- Rb2PtTeSe [Imm2]: ML-r²SCAN+rVV10 shifted to the HSE06 gap absorption coefficient at 589 nm from direct transitions 0.0 per μm
- Be2Si5N8 [Cc]: ML-hybrid DFT (HSE06) bandgap calculated with spin–orbit coupling (SOC) 5.93 eV
- La8Zn3Ge5Bi2 [Pmm2]: ML-DFT (r2SCAN) position of the lowest plasmon resonance 12.7 eV
- MoLiO3 [Cc]: ML-r²SCAN+U vibrational contribution to the free energy at 1000 K -183 meV atom⁻¹
- InAl3B4O12 [R32]: ML-DFT (r2SCAN) elastic constant C11 436 GPa
- Bi3Cu5Y9Ca [I-4m2]: ML-DFT (r2SCAN) unscreened plasma energy of the conduction electrons 1.93 eV
- BiAu2O2 [Cmcm]: ML-DFT (r2SCAN) ρλ along the worst axis 142 ×10⁻¹⁶ Ω m²
- AlBe4AsSe4 [R3m]: ML-r²SCAN+rVV10 highest zone-center longitudinal optical phonon frequency 596 cm^-1